Approximate values from a learned model for materials that may not exist (not simulated directly).

Calculations on the (110) Ba3LaP3 surface in #198 (from the bulk band edges) with ML-r2SCAN+rVV10 yield an ionization potential (IP) of 3.11 eV. Calculations on SrFeOSe in #36 with ML-r2SCAN and HSE06 yield a static εr of 9.8. Calculations on the (100) V5AlC6 surface in #12 with ML-r²SCAN yield a work function of 4.32 eV. Calculations on a-Si-Sc-O (cation ratio Si:Sc = 52:48) with ML-r²SCAN (remark: a learned potential made the glass) yield a formation energy per atom of -3.25 eV atom⁻¹. With ML-r²SCAN, we obtain for Cu2TiO4 in #95 a mh of 7.6 m_e. Calculations on La3Y3Sb2Te3As in #64 with ML-r2SCAN+rVV10 yield a B0 of 64 GPa. With ML-r²SCAN, we obtain for RbAlSiO4 in #15 an average linear thermal expansion coefficient at room temperature of 9.4 ppm/°C. Calculations on amorphous Zr32Cu42Hf6S20 with ML-r²SCAN (remark: a learned potential made the glass) yield a density (d) of 7.46 g/cc. With ML-r2SCAN+rVV10, we obtain for a V_{In} (q = 0) center in BiIn7Se12 in #12 (In-rich regime) an E_form of 3.20 eV. With ML-HSE06+D3, we obtain for Sn4O2TeSiAs2 in #8 a predicted band gap of 0.50 eV. With ML-PBEsol, we obtain for Hf4Si7As6 in #229 an enthalpy of formation of -0.37 eV atom⁻¹. With ML-PBEsol, we obtain for the (101) TeSe2 surface in #140 a work function of 4.98 eV.